Surrogate-model predictions

ML-estimated HSE06 run on zinc-blende AlAs, Ca on Al's site next to Re on Al's site finished: charge-conserving binding energy for Ca_Al(-1) + Re_Al(0) → Ca_Al–Re_Al(-1) = 0.18 eV
estimated HSE06 run on bixbyite Y2O3, F on the O site paired with W substituting for Y finished: binding energy (positive if they attract) (Fermi level at mid-gap) = -0.15 eV
surrogate HSE06 run on α-Al2O3, I-on-O substitution next to the Te_O substitutional defect finished: E_B (neutral) = 0.81 eV
ML-estimated DFT-HSE06 run on elemental silicon, In at a substitutional site neighboring vanadium at an interstitial site finished: complex binding energy for (In_Si-vanadium_i)^+1 from In_Si^-1 + vanadium_i^+2 (positive = bound) = 1.12 eV
surrogate HSE06 run on wurtzite ZnO, Sb_Zn-Si_Zn complex finished: binding energy (positive if they attract) (Sb_Zn(+3) + Si_Zn(+2) → Sb_Zn–Si_Zn(+5)) = -2.3 eV
ML-HSE06 run on monoclinic ZrO2 (space group P21/c), nearest-neighbor pair of Nb in place of one Zr atom and substitutional Mg on the Zr sublattice finished: binding energy for Mg_Zr(0) + Nb_Zr(+1) → Mg_Zr–Nb_Zr(+1) = 0.18 eV
ML-estimated HSE06 run on rock-salt MgO, Cl_i-Li_i pair finished: binding energy (positive if they attract) (Cl_i(0) + Li_i(+1) → Cl_i–Li_i(+1)) = 0.24 eV
ML-estimated HSE06 run on SiGe, ordered as zinc blende (the real alloy is random), nearest-neighbour configuration of one B atom in place of a host Ge atom and one Al atom in place of a host Si atom finished: reaction energy gain for Al_Si(-1) + B_Ge(-1) → Al_Si–B_Ge(-2) = -0.31 eV
ML-estimated HSE06 run on alpha-GaN, Sc on Ga's site next to Y on Ga's site finished: binding energy (positive if they attract) (Sc_Ga(0) + Y_Ga(0) → Sc_Ga–Y_Ga(0)) = 0 eV
estimated HSE06 run on hexagonal La2O3 (space group P-3m1), nearest-neighbour pair of the O interstitial and one C atom in place of a host La atom finished: association energy for C_La(+2) + O_i(+2) → C_La–O_i(+4) = 0.06 eV
estimated HSE06 run on β-Ga2O3, 1NN complex of Se occupying one O site with Ca substituting for Ga finished: binding energy (positive if they attract) (Ca_Ga(0) + Se_O(+4) → Ca_Ga–Se_O(+4)) = 1.92 eV
surrogate HSE06 run on 4H-SiC, nearest-neighbor pair of a carbon interstitial and barium at a silicon site finished: pair binding energy (Ba_Si(-2) + C_i(0) → Ba_Si–C_i(-2)) = 1.11 eV
ML-estimated HSE06 run on monoclinic HfO2, first-neighbour pair formed by substitutional In on the Hf site and an interstitial Fe atom finished: binding energy of the +3 complex = 1.42 eV
surrogate HSE06 run on HfSiO4 (space group I41/amd), W on the Hf sublattice next to the N_O substitutional defect finished: stabilization energy of the pair in N_O(+4) + W_Hf(+2) → N_O–W_Hf(+6) = -2.17 eV
surrogate HSE06 run on zinc-blende GaAs, Ti on the Ga site paired with Y replacing a Ga atom finished: complex binding energy for total charge 0 = 0.06 eV
ML-predicted HSE06 run on rhombohedral LaAlO3, F on the O site next to substitutional Mo on the Al sublattice finished: binding energy (positive if they attract) (Fermi level at mid-gap) = -0.33 eV
ML-predicted HSE06 run on diamond-cubic Ge, P on Ge's site next to interstitial Li finished: defect-pair binding energy for P_Ge(+1) + Li_i(+1) → P_Ge–Li_i(+2) = -0.38 eV
ML-predicted HSE06 run on rutile TiO2, substitutional Ga on the Ti sublattice beside C at a Ti site finished: charge-conserving binding energy for C_Ti(0) + Ga_Ti(-1) → C_Ti–Ga_Ti(-1) = 0.26 eV
ML-predicted HSE06 run on tetragonal SrTiO3, S on O's site next to interstitial H finished: binding energy (positive if they attract) (between neutral defects) = 0.05 eV
ML-predicted HSE06 run on zinc-blende ZnSe (space group F-43m), 1NN complex of Ti on the Zn sublattice with the Mn_i defect finished: association energy for Ti_Zn(0) + Mn_i(0) → Ti_Zn–Mn_i(0) = 0.53 eV
surrogate HSE06 run on bixbyite In2O3, C_O-Cr_i complex finished: binding energy (positive if they attract) (C_O(+4) + Cr_i(+2) → C_O–Cr_i(+6)) = -1.76 eV
ML-predicted HSE06 run on wurtzite AlN (space group P63mc), Y replacing an Al atom next to Zn at an Al site finished: binding energy associated with Y_Al(0) + Zn_Al(+1) → Y_Al–Zn_Al(+1) = 0.23 eV
estimated HSE06 run on zinc-blende GaSb, Zr_Ga-Cr_i pair finished: reaction energy gain for Zr_Ga(+1) + Cr_i(0) → Zr_Ga–Cr_i(+1) = 0.31 eV
ML-estimated HSE06 run on bulk 2H-WS2, Se-on-S substitution next to K occupying one W site finished: reaction energy gain for K_W(-2) + Se_S(0) → K_W–Se_S(-2) = 0.14 eV